Surrogate-model predictions

| Compound | Space group | Case | Method | Remark | Result |
|---|---|---|---|---|---|
| 4H-SiC | - | As_C substitution next to Cl at a C site | estimated HSE06 | shallow levels aren't counted | location of ε(+1/0) above the valence band edge 2.48 eV |
| monoclinic HfO2 | - | V_O-Cr_i complex | ML-predicted HSE06 | - | binding energy (attraction positive) for v_O(+2) + Cr_i(+2) → v_O–Cr_i(+4) -0.31 eV |
| zinc-blende GaP | - | first-neighbour pair formed by a single Si atom replacing Ga and substitutional F on the P site | surrogate HSE06 | shallow levels aren't counted | ε(-1/-3) referenced to the valence band edge 2.17 eV |
| Si2N2O | Cmc21 | Te_O substitutional defect in the first coordination shell of P at a site normally held by Si | ML-HSE06 | shallow levels aren't counted | +1/-1 level, VBM-referenced 4.12 eV |
| cubic ZnSe | - | Ge on Zn's site next to interstitial Cr | surrogate HSE06 | shallow levels aren't counted | transition level above valence band (+1/0) 1.65 eV |
| wurtzite AlN | - | In_Al substitution next to W on the Al site | ML-HSE06 | shallow levels aren't counted | transition level above valence band (0/-1) 4.82 eV |
| ceria (CeO2) | Fm-3m | Si in place of one O atom beside substitutional Mg on the Ce sublattice | surrogate HSE06 | - | binding energy (positive if they attract) (Mg_Ce(-2) + Si_O(-2) → Mg_Ce–Si_O(-4)) 0.24 eV |
| β-Ga2O3 | C2/m | Ge on Ga's site next to Nb on Ga's site | estimated HSE06 | - | fixed-charge binding energy for Ge_Ga(+1) + Nb_Ga(+1) → Ge_Ga–Nb_Ga(+2) -0.31 eV |
| AlAs | - | mobile interstitial Mo in the 0 charge state, zinc-blende | ML-r2SCAN | - | long-range migration barrier 1.52 eV |
| ZrO2 | - | interstitial Hf atom, q = +4, tetragonal | ML-predicted HSE06 | - | hopping barrier for long-range diffusion 2.73 eV |
| diamond-cubic Ge | Fd-3m | As on Ge's site next to K on Ge's site | ML-predicted HSE06 | - | binding energy of the complex formed via As_Ge(+1) + K_Ge(0) → As_Ge–K_Ge(+1) 0.96 eV |
| diamond cubic Si | Fd-3m | lithium interstitial paired with an extra, interstitial silicon atom | surrogate HSE06 | - | binding energy (positive if they attract) (Li_i(+1) + Si_i(-1) + e⁻ → Li_i–Si_i(-1)) 1.42 eV |
| wurtzite GaN | - | Y in place of one Ga atom next to a N_i interstitial | estimated HSE06 | - | E_B (neutral) 0.32 eV |
| ZnTe | F-43m | interstitial P atom in the +3 charge state, zinc-blende | ML-predicted r2SCAN | - | energy barrier for diffusion (excluding formation) 0.91 eV |
| bulk hexagonal BN | - | vacant N site beside La in place of one B atom | ML-predicted HSE06 | - | binding energy for E_F pinned at the valence band's top 2.67 eV |
| hexagonal La2O3 | - | N interstitial beside C substituting for O | surrogate HSE06 | shallow levels aren't counted | +3/+1 thermodynamic level below the CBM 2.19 eV |
| α-quartz SiO2 | - | 1NN complex of Re at a site normally held by Si with a vacant O site | ML-predicted HSE06 | - | binding energy (positive if they attract) (between neutral defects) 1.27 eV |
| cubic diamond (C) | - | Mg on C's site next to interstitial Cl | ML-estimated HSE06 | - | binding energy (Fermi level at mid-gap) 4.13 eV |
| HfSiO4 | I41/amd | chlorine atom at an interstitial site beside oxygen replacing a hafnium atom | surrogate HSE06 | shallow levels aren't counted | -5/-6 level relative to the VBM 7.17 eV |
| GeO2 | - | Br interstitial with charge +1, rutile | ML-predicted r2SCAN | - | migration energy 0.63 eV |
| rhombohedral perovskite LaAlO3 | - | Hf on the Al site paired with a Be interstitial | ML-HSE06 | - | binding energy (positive if they attract) (Fermi level at the conduction band's bottom) 0.45 eV |
| bixbyite In2O3 | - | interstitially diffusing Cd with charge +2 | ML-predicted r2SCAN | - | hopping barrier for long-range diffusion 0.79 eV |
| zinc-blende GaAs | F-43m | single As atom replacing Ga and an interstitial Li atom side by side | ML-estimated HSE06 | - | binding energy (positive if they attract) (As_Ga(+2) + Li_i(+1) → As_Ga–Li_i(+3)) -0.71 eV |
| CuAu-type InGaAs2 | - | 1NN complex of one Si atom in place of a host Ga atom with the Hf-on-Ga substitution, an ordered alloy | ML-HSE06 | - | binding energy (positive if they attract) (Fermi level at mid-gap) -0.26 eV |
| HfZrO4 | Pc | As on O's site next to Sc on Hf's site, an ordered alloy | estimated HSE06 | shallow levels aren't counted | location of ε(+2/0) above the valence band edge 2.47 eV |
| α-Al2O3 | - | complex of an As atom occupying an Al site and a La_Al substitution | ML-estimated HSE06 | - | binding energy (Fermi level at mid-gap) 0.32 eV |
| fcc Ni | - | substitutional Y on the Ni sublattice diffusing with a Ni vacancy | ML-predicted r2SCAN | - | migration barrier 1.57 eV |
| ZnO | P63mc | -1 state of substitutional La on the Zn sublattice diffusing with a Zn vacancy, wurtzite | ML-predicted r2SCAN | - | migration barrier 1.57 eV |
| InGaZnO4 | P2/m | complex of an Al atom occupying a Ga site and Ti in place of one Zn atom, an ordered alloy | estimated HSE06 | - | binding energy with pair and constituents neutral 0.02 eV |